* Al2O3 with a HfNb overlayer: ML-DFT-r2SCAN (remark: a learned potential made the glass; this method failed a lab check) gate electrode EWF 3.71 eV
* HfSiO4 with a V3Mo overlayer: ML-DFT-r2SCAN (remark: a learned potential made the glass; this method failed a lab check) gate electrode EWF 4.12 eV
* HfO2 with a PtTi overlayer: ML-DFT-r2SCAN (remark: a learned potential made the glass; this method failed a lab check) gate electrode EWF 3.77 eV
* HfO2 with a crystalline HfWC2 overlayer, interfacial oxygen 4.5 nm⁻²: ML-DFT-r2SCAN (remark: a learned potential made the glass; this method failed a lab check) gate electrode EWF 3.86 eV
* Al2O3 with a Re3Bi overlayer: ML-DFT-r2SCAN (remark: a learned potential made the glass; this method failed a lab check) gate electrode EWF 4.39 eV
* ZrO2 with a CdPt overlayer: ML-DFT-r2SCAN (remark: a learned potential made the glass; this method failed a lab check) gate electrode EWF 4.28 eV
* Al2O3 with a crystalline W3ZrN4 overlayer: ML-DFT-r2SCAN (remark: a learned potential made the glass; this method failed a lab check) gate electrode EWF 4.65 eV
* HfSiO4 with a CoTc overlayer: ML-DFT-r2SCAN (remark: a learned potential made the glass; this method failed a lab check) gate electrode EWF 4.46 eV
* Ti3Hf on amorphous SiO2: ML-DFT-r2SCAN (remark: a learned potential made the glass; this method failed a lab check) gate electrode EWF 3.73 eV
* Tl3Pt on amorphous ZrO2 with 7 O/nm² between them: ML-DFT-r2SCAN (remark: a learned potential made the glass; this method failed a lab check) gate electrode EWF 5.15 eV
* Al2O3 with a GaBa overlayer: ML-DFT-r2SCAN (remark: a learned potential made the glass; this method failed a lab check) gate electrode EWF 3.24 eV
* Al2O3 with a LuPt overlayer, interfacial oxygen 2 nm⁻²: ML-DFT-r2SCAN (remark: a learned potential made the glass; this method failed a lab check) gate electrode EWF 3.78 eV
* HfSiO4 with a crystalline Zr3Mo overlayer, interfacial oxygen 4.5 nm⁻²: ML-DFT-r2SCAN (remark: a learned potential made the glass; this method failed a lab check) gate electrode EWF 3.91 eV
* HfO2 with an Ag3Nb overlayer: ML-DFT-r2SCAN (remark: a learned potential made the glass; this method failed a lab check) gate electrode EWF 3.95 eV
* largely disordered Cd on amorphous HfO2 with 2 O/nm² between them: ML-DFT-r2SCAN (remark: a learned potential made the glass; this method failed a lab check) gate electrode EWF 4.69 eV
* Ca3La on amorphous ZrO2: ML-DFT-r2SCAN (remark: a learned potential made the glass; this method failed a lab check) gate electrode EWF 3.55 eV
* SiO2 with a Tl3Sr overlayer: ML-DFT-r2SCAN (remark: a learned potential made the glass; this method failed a lab check) gate electrode EWF 3.20 eV
* Sr3Fe on amorphous ZrO2 with 2 O/nm² between them: ML-DFT-r2SCAN (remark: a learned potential made the glass; this method failed a lab check) gate electrode EWF 3.50 eV
* crystalline V3Zr on amorphous HfO2 with 2 O/nm² between them: ML-DFT-r2SCAN (remark: a learned potential made the glass; this method failed a lab check) gate electrode EWF 3.57 eV
* Lu3Bi on amorphous ZrO2: ML-DFT-r2SCAN (remark: a learned potential made the glass; this method failed a lab check) gate electrode EWF 3.53 eV
* HfO2 with a Nb3Tl overlayer, interfacial oxygen 7 nm⁻²: ML-DFT-r2SCAN (remark: a learned potential made the glass; this method failed a lab check) gate electrode EWF 4.29 eV
* crystalline AgZr on amorphous SiO2: ML-DFT-r2SCAN (remark: a learned potential made the glass; this method failed a lab check) gate electrode EWF 3.79 eV
* HfO2 with a NbTa overlayer: ML-DFT-r2SCAN (remark: a learned potential made the glass; this method failed a lab check) gate electrode EWF 3.74 eV
* largely disordered NbTl on amorphous HfO2: ML-DFT-r2SCAN (remark: a learned potential made the glass; this method failed a lab check) gate electrode EWF 3.90 eV